Machine-learning estimates, not calculations

Within surrogate r²SCAN+rVV10, the Pm3̄m Ti₃AlC(100)/Im3̄m Na(100) interface is found to have a work of separation of 0.9 J/m².
the R3̄c Ni₃C(101̄4)/Pm3̄m HfRu(110) interface was studied in surrogate r²SCAN+rVV10, where its work of separation equals 4.6 J/m².
Within surrogate r²SCAN+rVV10, the Fm3̄m Tl₂PtCl₆(111)/P3̄m1 Hf₂N₂S(0001) interface is found to have a work of separation of 0.6 J/m².
the P6₃/mmc WB₂(0001)/F4̄3m ZnS(111)A interface was studied in surrogate r²SCAN+rVV10 (remark: this method failed a lab check: work of separation), where its work of separation equals 2 J/m².
Within surrogate r²SCAN+rVV10, the C2/m CuAl(101̄)/I4/mmm MoSi₂(101) interface is found to have a work of separation of 3 J/m².
Within surrogate r²SCAN+rVV10, the P3̄m1 CaZn₂P₂(0001)/Fm3̄m HgF₂(111) interface is found to have a work of separation of 1.4 J/m².
Within surrogate r²SCAN+rVV10, Pm-3n Nb3Pt(111) on Fddd TiSi2(010) is found to have a work of separation of 4.1 J/m².
Im-3m Li(100) on Fm-3m Pd(111) was studied in surrogate r²SCAN+rVV10, where its work of separation equals 3.1 J/m².
Within surrogate r²SCAN+rVV10, Im-3m Mo(110) on Imma BaAg2(112) is found to have a work of separation of 2.3 J/m².
Within surrogate r²SCAN+rVV10, the P6₃/mmc Ti₂InN(0001)/Pnma NaMgF₃(001) interface (remark: this method failed a lab check: work of separation) is found to have a work of separation of 1 J/m².
the Fm3̄m Al(100)/P4/mmm K₂PdCl₄(100) interface was studied in surrogate r²SCAN+rVV10 (remark: this method failed a lab check: work of separation), where its work of separation equals 0.2 J/m².
Within surrogate r²SCAN+rVV10, the C2/c Cu₆Sn₅(001)/Fdd2 Y₃Ge₅(011) interface is found to have a work of separation of 1.6 J/m².
Within surrogate r²SCAN+rVV10, the Pm3̄m YbIn(100)/C2/m Pt₃Si(101̄) interface is found to have a work of separation of 3.3 J/m².
the P3̄m1 CaMg₂As₂(0001)/R3̄m CdCN₂(011̄2) interface was studied in surrogate r²SCAN+rVV10, where its work of separation equals 0.7 J/m².
Within surrogate r²SCAN+rVV10, the Fd3̄m Fe₃O₄(100)/I4/mmm SnF₄(001) interface (remark: this method failed a lab check: work of separation) is found to have a work of separation of 1 J/m².
the Fm3̄m HfB₁₂(100)/Fm3̄m ZrC(100) interface was studied in surrogate r²SCAN+rVV10, where its work of separation equals 3.2 J/m².